- AgGaSeO (P4/n): ML-r²SCAN transverse sound speed 1.51 km/s
- Rh-Ni-Pt compound RhNi3Pt4 (I4/mmm): ML-r²SCAN reflectance (650 nm) 73.5 %
- InP0.25As0.75/InP0.625As0.375 heterojunction on In0.75Al0.25As(001): ML-HSE06+SOC estimated first layer's gap 0.56 eV
- Sr3AlN3 (strontium aluminum nitride) (P6_3/m), temp. 300 K: ML-r²SCAN isochoric heat capacity 1.78 MJ/(m³ K)